Learned estimates of DFT results for real and hypothetical materials (not calculations):

At the ML model of a dielectric-dependent hybrid with spin–orbit coupling level, a CaHf0.25Ti0.75O3/potassium niobate heterostructure grown on KNbO3(001) (remark: this method failed a lab check) shows a hole barrier from the first layer into the second of -0.15 eV.
According to an ML model of a dielectric-dependent hybrid with spin–orbit coupling, β-Al0.5In0.5GaO3/β-AlIn0.25Ga0.75O3 on β-Al0.25Ga1.75O3(010) (remark: this method failed a lab check) has a hole barrier from the first layer into the second of 0.31 eV.